ML estimates for possibly hypothetical materials (not simulated directly).

ML-r²SCAN with HSE06 band edges run on Be3Zn3Si6Bi2N30 (P63/mmc, #194), beryllium on the silicon site (remark: further charges may be stable) finished: transition level above valence band (0/-1) = 0.71 eV
ML-r2SCAN run on MgSr on a-SiO2 (remark: a learned potential made the glass; this method failed a lab check) finished: effective work function = 2.91 eV
ML-HSE06 run on CaY2ZrO6 (R3, #146), zirconium-site gallium (remark: further charges may be stable) finished: transition level above valence band (0/-1) = 1.03 eV
ML-HSE06 run on MgFeCo2Rh8Au4 (C2/m, #12) finished: estimated band gap = 0.00 eV
ML-r²SCAN+rVV10 run on Y6FeTe2 (P-62m, #189) finished: estimated band gap = 0.00 eV
ML-HSE06 with spin–orbit coupling run on In0.25Al0.75N–In0.125Al0.625Ga0.25N heterointerface on GaN(0001) (remark: this method failed a lab check) finished: electron barrier from the first layer into the second = 0.26 eV
ML-HSE06 with spin–orbit coupling run on Si0.59375Ge0.28125Sn0.125–Si0.59375Ge0.40625 heterointerface on Si(001) (remark: this method failed a lab check) finished: hole barrier from the first layer into the second = 0.30 eV
ML-r²SCAN on a learned potential's paths run on Ba16Mo17N34 (F-43m, #216), barium vacancy diffusion, path: the easiest finished: migration barrier = 1.41 eV
ML-r2SCAN run on Mg (Fm-3m), dilute Ta solute finished: heat of solution from its element = 1.51 eV
ML-r²SCAN+rVV10 run on C3H5CuIN3S (P21/c, #14), (001) surface plane finished: surface energy = 0.16 J/m2
ML-r²SCAN+rVV10 with HSE06 band edges run on RuAl(110)/YAlO3(100) stack finished: electron barrier = 3.28 eV
ML-r2SCAN run on Sr11In3Zn4 (Fm-3m, #225), (100) surface plane finished: work function = 2.81 eV